# Properties predicted by machine learning for known or invented materials

Calculations on the ZnSe(110)/Mg₄Ta₂O₉(0001) interface with ML-r²SCAN+rVV10 (remark: this method failed a lab check) yield a work per unit area to separate the interface into two free surfaces of 0.44 J/m².

Calculations on the Cr₂AlC(0001)/GaP(100) interface with ML-r²SCAN+rVV10 (remark: this method failed a lab check) yield a work per unit area to separate the interface into two free surfaces of 3.60 J/m².

With ML-r²SCAN+rVV10, we obtain for the Fe₃Si(111)/SrUO₄(011̄2) interface (remark: this method failed a lab check) a work per unit area to separate the interface into two free surfaces of 2.03 J/m².

Calculations on the SrZn₂As₂(0001)/SnO₂(110) interface with ML-r²SCAN+rVV10 (remark: this method failed a lab check) yield a work per unit area to separate the interface into two free surfaces of 0.95 J/m².